# Approximate values from a learned model for known or invented materials

ML-r2SCAN+rVV10 run on SrO (100) [Fm-3m]/AlN (0001)A [P6_3mc] stack (remark: this method failed a lab check) finished: work of separation = 2.13 J/m²